Surrogate-model predictions

Task: estimate the ML-predicted r2SCAN+rVV10 result for cubic Cu(110) grown on orthorhombic ScAlO3(100) (remark: this method failed a lab check: work of separation).
Answer: ideal work of separation (W_sep) 1.4 J/m²

Task: estimate the ML-predicted r2SCAN+rVV10 result for cubic BeSe(110) grown on tetragonal AgGaTe2(101).
Answer: ideal work of separation (W_sep) 0.28 J/m²

Q: What does ML-predicted r2SCAN+rVV10 give for R-3c Ni3C(01-12) on P63/mmc CrSb(10-10)?
A: The ideal work of separation (W_sep) is 2.89 J/m².

Task: estimate the ML-predicted r2SCAN+rVV10 result for R-3m HgIn(01-12) on Fm-3m Pt(111).
Answer: ideal work of separation (W_sep) 2.94 J/m²

Q: What does ML-predicted r2SCAN+rVV10 give for Pm-3m TiRe(100) on Fm-3m SrF2(110) (remark: this method failed a lab check: work of separation)?
A: The ideal work of separation (W_sep) is 0.69 J/m².

Task: estimate the ML-predicted r2SCAN+rVV10 result for tetragonal MnPd(110) grown on orthorhombic Sr2SnS4(010) (remark: this method failed a lab check: work of separation).
Answer: ideal work of separation (W_sep) 1.21 J/m²

Q: What does ML-predicted r2SCAN+rVV10 give for orthorhombic CaBr2(110) grown on rhombohedral B6As(01-12)?
A: The ideal work of separation (W_sep) is 0.68 J/m².

Q: What does ML-predicted r2SCAN+rVV10 give for F-43m CdS(100) on I41/a BaWO4(001)?
A: The ideal work of separation (W_sep) is 0.71 J/m².

Task: estimate the ML-predicted r2SCAN+rVV10 result for tetragonal CoPt(100) grown on hexagonal CdS(0001)A (remark: this method failed a lab check: work of separation).
Answer: ideal work of separation (W_sep) 1.96 J/m²

Task: estimate the ML-predicted r2SCAN+rVV10 result for cubic Ir2P(100) grown on tetragonal Cr5B3(001).
Answer: ideal work of separation (W_sep) 6.76 J/m²

Q: What does ML-predicted r2SCAN+rVV10 give for cubic Cu(110) grown on tetragonal Co2B(211)?
A: The ideal work of separation (W_sep) is 3.48 J/m².

Q: What does ML-predicted r2SCAN+rVV10 give for monoclinic TiS3(001) grown on rhombohedral RbSmO2(10-14)?
A: The ideal work of separation (W_sep) is 0.67 J/m².

Q: What does ML-predicted r2SCAN+rVV10 give for Pb(111) on top of C-terminated Ti3AlC(111) (antiperovskite structure) (remark: this method has passed no lab check, and failed one on pairs that react)?
A: The separation work is 1.79 J/m².

Q: What does ML-predicted r2SCAN+rVV10 give for I4/mmm WSi2(101) on P63/mmc MnTe(10-10) (remark: this method failed a lab check: work of separation)?
A: The ideal work of separation (W_sep) is 1.2 J/m².

Task: estimate the ML-predicted r2SCAN+rVV10 result for cubic Pd3Sn(111) grown on hexagonal Pd2Si(0001).
Answer: ideal work of separation (W_sep) 2.79 J/m²

Q: What does ML-predicted r2SCAN+rVV10 give for Li(110) on top of B-terminated Mo2B(001) (CuAl2 structure) (remark: this method has passed no lab check, and failed one on pairs that react)?
A: The separation work is 2.4 J/m².